Pd (111)/LaOCl (001) interface; ML-r2SCAN+rVV10 with HSE06 band edges; electron injection barrier: 2.24 eV
amorphous S63Ti37 oxynitride with 39% N; ML-DFT (r2SCAN) (remark: a learned potential made the glass); energy of formation: -1.67 eV per atom
YIr2/AlGaSb2 (001) metal-semiconductor junction; ML-r2SCAN with HSE06 band edges (remark: this method failed a lab check); electron injection barrier: 0.32 eV
triclinic RaHfO3(SeO3) (P-1); ML-DFT (r2SCAN); average electron effective mass: 0.80 m0
Im-3m Li(110) on I-42d CdSiAs2(101); ML-r2SCAN+rVV10 (remark: this method failed a lab check); work of separation W_sep: 1.55 J m-2
monoclinic LaY2Tm9N12 (C2/m); ML-DFT (r2SCAN) (remark: 4f levels left out); estimated energy gap: 0.40 eV
Be2AsSe2S (Cmc21); ML-hybrid DFT (HSE06); estimated energy gap: 0.09 eV
ZrSi2-type HfGe2 (010) on a cubic ZnGa2O4 (110) substrate; ML-r2SCAN+rVV10 (remark: this method failed a lab check); work of separation W_sep: 2.24 J m-2
amorphous Hf62Mo38 oxide; ML-r2SCAN+rVV10 (remark: a learned potential made the glass); Young's modulus (Y): 93 GPa
amorphous Mg0.54Hf0.4B0.06O1.09N0.22; ML-r2SCAN+rVV10 (remark: a learned potential made the glass); mass density: 6.29 g/cc
hexagonal Ba5Sn2N6 (P63mc); ML-r2SCAN and r2SCAN+rVV10; ion-clamped dielectric constant: 6.60
iridium containing dissolved platinum at 550 kelvin; ML-DFT (r2SCAN); grain-boundary segregation free energy ΔG_seg: -0.33 eV
monoclinic CaYZr2Nb2AlO11 (C2/c); ML-DFT (r2SCAN); average electron effective mass: 2.50 m0
In0.75Ga0.25P/In0.4375Ga0.5625As on InP(001); ML-HSE06 + spin-orbit coupling (remark: this method failed a lab check); conduction band step from In0.75Ga0.25P to In0.4375Ga0.5625As: -0.35 eV
monoclinic Ni3PdB2 (Pm); ML-DFT (r2SCAN); estimated energy gap: 0.00 eV
BaNdCuO2(BO3) (P4bm); ML-DFT (r2SCAN) (remark: without LO-TO splitting); highest-frequency Γ mode without LO–TO splitting: 1246 cm^-1